Estimates, from a fitted model

Input parameters for LiV2CoO7: ML-estimated average volume per atom = 11.26 Å³
Input parameters for LiKTeH2O5: ML-estimated average volume per atom = 11.59 Å³
Input parameters for Na2RuCl4O2: ML-estimated average volume per atom = 21.2 Å³
Input parameters for LaGeTe: ML-estimated average volume per atom = 27.1 Å³
Input parameters for V2MgSrNa2O8: ML-estimated average volume per atom = 13.07 Å³
Input parameters for Ni2La7Te2: ML-estimated average volume per atom = 30.8 Å³
Input parameters for La3Ti2GaFe5S15: ML-estimated average volume per atom = 19.56 Å³